Estimates, from a fitted model

For each compound: ML-estimated mean atomic volume [Å³]; ML-estimated thermal conductivity κ [W/(cm K)]
SbO: 18.10 0.035
P21/c Cs4Ge8MoO20: 16.09 0.019
HgI2S2Sb: 31.5 0.0051
Eu2H12C8Br4O5: 13.54 0.017
I-43d PbPr2S4: 23.8 0.010
B4ClO8Pr: 12.42 0.029
Br6K2Nb: 32.0 0.0053
PrNi4Pt: 14.78 0.27